Calculated results with some random noise added

1. HfO2 (Pca21), Sr on Hf's site next to a vacancy of O: approximate HSE06 -1/-2 level, VBM-referenced 5.03 eV
2. alpha-Al2O3 (R-3c), Ge in place of one Al atom paired with a vacancy on the O site: approximate HSE06 (remark: Ge_Al–v_O can rearrange into a lower defect) +3/+1 level, VBM-referenced 2.26 eV